Estimates, from a fitted model

# ML-estimated CTE [10⁻⁶/K]; ML-estimated Debye temperature [K]
tetragonal ZnSiAg₂Se₄ [I4̄, No. 82]: 7.0 200
Gd₃AlO₆: 9.2 420
Rb₃Ga₂F₉: 25.4 270
Sb2MoS6: 15.0 220
Fe1.39Cr0.61O3: 9.6 590
monoclinic Ca₄Y₀.₀₄Er₀.₉₆B₃O₁₀ [Cm, No. 8]: 6.9 510
ErTmO₃: 8.6 400
NaTiPO₅: 9.9 590
Rb2AgF3: 25.9 200
Sr₇Ge₃₉: 15.1 280
Rb₀.₈₅K₀.₁₅SO₃F: 35.4 240
HoPt: 12.1 210
InCo₂AgP₄O₁₄: 8.4 460
Eu₂Ge₂W₂O₁₃: 6.4 400
Sr3V2Cr2Ge3O17: 8.4 430
Ti₃Si₀.₅₇Ge₀.₄₃C₂: 9.3 740